Compound & Space group & Functional & Estimated band gap [eV] \\
\hline
ZnGa(CH$_{3}$)$_{4}$(CO)(OH)Cl$_{4}$ & Cmc2$_{1}$, #36 & ML-HSE & 6.23 \\
Mg$_{4}$Zn$_{8}$Cd$_{3}$Te$_{15}$ & P3m1, #156 & ML-HSE & 1.94 \\
KOsBeH$_{7}$ & P2$_{1}$2$_{1}$2$_{1}$, #19 & ML-HSE & 5.24 \\
Sc$_{3}$Fe$_{2}$Cu$_{2}$As$_{4}$ & P2/c, #13 & ML-HSE & 0.00 \\
AgAuRu$_{2}$Se$_{5}$ & P2$_{1}$/c, #14 & ML-HSE & 0.34 \\
Rb$_{2}$In$_{2}$TeSe$_{2}$S & Fmmm, #69 & ML-HSE & 2.45 \\
CuGa4BBa8 & P-3m1 & ML-HSE & 0.00 \\
Hg$_{32}$Be$_{7}$RhSe$_{40}$ & P$\bar{4}$, #81 & ML-HSE & 0.34 \\
KCaBeCl$_{5}$ & C2/c, #15 & ML-HSE & 6.96 \\
Ti$_{4}$BiCuInTe$_{3}$ & Pma2, #28 & ML-HSE & 0.00 \\
Si(CN2)2 & I4122 & ML-DD-RSH-CAM with spin-orbit coupling & 7.49 \\
Cd$_{2}$HfTe$_{4}$ & C2/m, #12 & ML-HSE & 0.68 \\
ScGa$_{3}$N$_{4}$ & Pna2$_{1}$, #33 & ML-HSE & 3.63 \\
Po$_{2}$Te$_{4}$S$_{3}$Br$_{2}$Cl$_{4}$ & P1, #1 & ML-GW (G0W0 from r²SCAN) & 2.02 \\
Sr2CuO2Cl & R-3m & ML-HSE & 4.18 \\
BaAl$_{2}$Te$_{4}$ & P2/m, #10 & ML-HSE & 2.10 \\
ScNi$_{5}$Ge & P4/mmm, #123 & ML-HSE & 0.00 \\
ZnMoO$_{3}$F$_{2}$ & Pmmn, #59 & ML-HSE & 4.61 \\
In8AsP7 & F-43m & ML-HSE & 1.26 \\
ZrSnSe3 & R-3 & ML-HSE & 0.80 \\
LaTiInTe$_{2}$O$_{4}$ & Imm2, #44 & ML-HSE & 0.00 \\
LaSiTe$_{3}$ & P2$_{1}$/c, #14 & ML-HSE & 1.95 \\
cesium tetrathioarsenate (Cs$_{3}$AsS$_{4}$) & I$\bar{4}$3m, #217 & ML-HSE & 3.38 \\
VFe$_{10}$Cl$_{14}$O$_{7}$F & P2$_{1}$, #4 & ML-HSE & 1.91 \\